Estimated by a model fitted to DFT

{"compound": "LaNi₂(111) grown on AlTi₄N₃(0001)", "method": "surrogate r²SCAN+rVV10", "work of separation W_sep [J/m²]": 2.94}
{"compound": "Pm-3m TiRe(100) on P-62m CaAgAs(10-10)", "method": "surrogate r²SCAN+rVV10", "remark": "this method failed a lab check: work of separation", "work of separation W_sep [J/m²]": 3}
{"compound": "Fm-3m ErAs(100) on P63/mmc Tc(0001)", "method": "surrogate r²SCAN+rVV10", "work of separation W_sep [J/m²]": 2.54}
{"compound": "Pd₂Si(0001) grown on t-ZrO₂(101)", "method": "surrogate r²SCAN+rVV10", "remark": "this method failed a lab check: work of separation", "work of separation W_sep [J/m²]": 1.23}
{"compound": "La₃TaO₇(110) grown on Ag₃PS₄(010)", "method": "surrogate r²SCAN+rVV10", "work of separation W_sep [J/m²]": 0.95}
{"compound": "YbHg(111) grown on Sc₅Si₃(0001)", "method": "surrogate r²SCAN+rVV10", "work of separation W_sep [J/m²]": 2.1}
{"compound": "Pmmn Ag3Sn(001) on Pm-3m PrMg(100)", "method": "surrogate r²SCAN+rVV10", "work of separation W_sep [J/m²]": 2.14}
{"compound": "Ti₆Ge₅(010) grown on CaWO₄(001)", "method": "surrogate r²SCAN+rVV10", "remark": "this method failed a lab check: work of separation", "work of separation W_sep [J/m²]": 1.17}
{"compound": "Im-3m Nb(100) on P63/mmc Ti(10-10)", "method": "surrogate r²SCAN+rVV10", "work of separation W_sep [J/m²]": 4.23}
{"compound": "TaSe₃(101̄) grown on SrZn₂P₂(0001)", "method": "surrogate r²SCAN+rVV10", "remark": "this method failed a lab check: work of separation", "work of separation W_sep [J/m²]": 0.37}
{"compound": "hexagonal Co(101̄1) grown on Cu(111)", "method": "surrogate r²SCAN+rVV10", "work of separation W_sep [J/m²]": 3.87}
{"compound": "I41/amd Mo2N(001) on Pm-3m MgAg(110)", "method": "surrogate r²SCAN+rVV10", "work of separation W_sep [J/m²]": 2.31}